At the ML-HSE06 level, C6N2Se2S2Cl2 (P21/c) shows a predicted VBM–CBM gap of 1.5 eV.
At the ML-PBE0 level, Na3Li3PbO5 (R-3m) shows a predicted VBM–CBM gap of 3.8 eV.
At the ML-DD-RSH-CAM with spin-orbit coupling level, BaNp(PO4)2 (C2/c) shows a predicted VBM–CBM gap of 5.8 eV.
According to ML-HSE06, Ba$_3$H$_8$PdO$_8$ (Immm) has a predicted VBM–CBM gap of 3.6 eV.
According to ML-HSE06, MgMoN2 (R3m) has a predicted VBM–CBM gap of 1.3 eV.
According to ML-HSE06, BaAlSi5O2N7 (P1) has a predicted VBM–CBM gap of 5.3 eV.
According to ML-HSE06, Ca$_4$SiP$_4$ (P4$_2$/nmc) has a predicted VBM–CBM gap of 1.0 eV.
At the ML-HSE06 level, NiCoPdS$_4$ (Imma) shows a predicted VBM–CBM gap of 0.0 eV.
According to ML-HSE06, Pb$_2$SnSe$_6$ (P4$_2$/mnm) has a predicted VBM–CBM gap of 0.0 eV.
According to ML-HSE06, LaCo$_3$AlN$_4$ (P4$_2$/m) has a predicted VBM–CBM gap of 0.6 eV.
According to ML-HSE06, Bi$_6$Cr$_2$S$_{15}$ (Ccc2) has a predicted VBM–CBM gap of 1.0 eV.
According to ML-HSEsol, Mn8Y7Bi8MoSe32 (C2/m) has a predicted VBM–CBM gap of 1.2 eV.
At the ML-HSE06 level, KSrUTlSe$_4$ (P$\bar{3}$m1) shows a predicted VBM–CBM gap of 2.0 eV.
At the ML-HSE06 level, Ca$_2$Mo$_2$WO$_8$ (C2/c) shows a predicted VBM–CBM gap of 2.2 eV.
According to ML-HSE06, LaRh$_3$Pt$_2$ (P6/mmm) has a predicted VBM–CBM gap of 0.0 eV.
At the ML-HSE06 level, KNaBeCl4 (P21/m) shows a predicted VBM–CBM gap of 6.9 eV.
According to ML-HSE06, ScBi$_2$O$_4$Cl (P4/mmm) has a predicted VBM–CBM gap of 2.6 eV.
At the ML-HSE06 level, ordered SiSe$_{0.4}$S$_{1.6}$ (Ibam) shows a predicted VBM–CBM gap of 3.2 eV.
At the ML-HSE06 level, Te$_2$GeO$_3$ (Amm2) shows a predicted VBM–CBM gap of 0.0 eV.
According to ML-HSE06, CoHf$_3$Te$_6$ (R$\bar{3}$) has a predicted VBM–CBM gap of 0.0 eV.
According to ML-HSE06, Ca$_7$HfN$_6$ (Ibam) has a predicted VBM–CBM gap of 2.2 eV.
According to ML-HSE06, AgRuSbO6 (C2/c) has a predicted VBM–CBM gap of 1.2 eV.
At the ML-HSE06 level, Ba$_7$Mg$_2$Ta$_6$P$_{24}$ (R$\bar{3}$m) shows a predicted VBM–CBM gap of 0.5 eV.
According to ML-HSE06, Na2Be4Cr2B2O11 (Aem2) has a predicted VBM–CBM gap of 4.8 eV.
According to ML-HSE06, Os8Ga4Sn3Ge6 (C2/c) has a predicted VBM–CBM gap of 1.0 eV.
According to ML-HSE06, K$_2$NaCsSi$_4$ (P2/m) has a predicted VBM–CBM gap of 1.8 eV.
At the ML-DD-r2SCANH with spin-orbit coupling level, Na$_{12}$Np$_5$Tl$_8$O$_{25}$ (R3m) shows a predicted VBM–CBM gap of 2.4 eV.
At the ML-HSE06 level, Sr9Cu2V4O14 (C2/m) shows a predicted VBM–CBM gap of 0.5 eV.
According to ML-HSE06, Pa3Tc2RhSn3 (P-6) has a predicted VBM–CBM gap of 0.0 eV.
According to ML-DD-r2SCANH with spin-orbit coupling, Tl$_3$In$_2$O$_5$(OLi)$_5$ (Pm) has a predicted VBM–CBM gap of 2.5 eV.
According to ML-HSE06, Ra2VN3 (Cmce) has a predicted VBM–CBM gap of 2.3 eV.
At the ML-HSE06 level, Li$_3$YSc$_2$Te$_6$ (C2/m) shows a predicted VBM–CBM gap of 1.3 eV.